# ML estimates for known or invented materials (not calculations)

With ML-r2SCAN, we obtain for YCu2AgIrPdSe7 (P1) a B_0 of 69 GPa.